# Machine-learning estimates for known or invented materials

With ML-r2SCAN meta-GGA, we obtain for In9Pb2Si in P4/mmm a DOS(E_F) of 0.449 per eV per atom.
With ML-r2SCAN meta-GGA, we obtain for ScCuAg in I4mm a DOS(E_F) of 0.364 per eV per atom.